Estimates, from a fitted model

For each compound: ML-estimated bulk modulus B [GPa]; ML-estimated thermal conductivity [W/(m K)]; ML-estimated characteristic Debye temperature [K]; ML-estimated atomic volume Ω [Å^3]; ML-estimated energy of formation [eV per atom]
Co3Pd2: 190, 87, 375, 12.7, -0.03
MgCu: 69, 195, 341, 15.5, -0.10
SrCa2Si3O9: 100, 2.29, 545, 12.9, -3.40
Ru0.97Rh0.03: 320, 93, 543, 13.6, 0.00
K9ErScHg33: 25, 11.4, 110, 27, -0.26
NaCaCl3: 25, 1.57, 270, 25, -2.49
SrTb2H8: 63, 3.10, 417, 11.2, -0.63
Zn0.74Fe0.18Mg0.0752Ni0.0048Al1.99O4: 210, 7.6, 752, 9.6, -3.06
Ba4MgSn2N6: 75, 1.76, 285, 19.0, -0.68
ErNbO4 (erbium orthoniobate): 180, 2.92, 432, 12.2, -3.46
V3Ge2: 150, 5.4, 482, 14.1, -0.41
ZnSb2I12: 10, 0.445, 106, 43, -0.30
IrBrO: 43, 9.6, 183, 18.5, -0.54
TaSi0.2485C0.7455: 280, 22.5, 451, 12.2, -0.64
CsRbCaMgF6: 50, 1.49, 344, 16.5, -3.65
NbFe2Si: 220, 23.4, 513, 12.4, -0.41
Na3PrI6: 13, 0.485, 127, 39, -1.55
Bi4SrO7: 45, 1.29, 228, 17.1, -1.57
Mg2.99Y0.01Sb1.6Bi0.4: 42, 1.27, 210, 26, -0.47
HIr: 260, 49.9, 320, 8.6, 0.15
SrRu2Si1.99Ge0.01: 90, 22.6, 337, 18.1, -0.69
Cr2SO6: 100, 7.3, 554, 11.1, -1.94
NiP4: 120, 12.0, 521, 15.4, -0.31
NaCaF3: 57, 3.66, 465, 13.8, -3.72
Pr0.04Gd0.96S: 100, 15.7, 268, 22, -2.30
La2VZnCl6: 38, 0.90, 219, 25, -2.16
Pt0.1Pd0.9Se2: 45, 7.0, 208, 21, -0.29
InCo2AsS2O11: 65, 2.19, 402, 12.5, -1.54
Te3In8: 35, 17.6, 154, 29, -0.21
cubic Ce0.8Nd0.2O1.85 [Fm-3m, no. 225]: 190, 6.5, 436, 13.9, -3.79
Sc1.2Zr0.4F2.8: 72, 2.18, 418, 13.8, -3.56
Al2.01SiO5.45F0.55H0.43: 160, 6.0, 810, 9.4, -3.24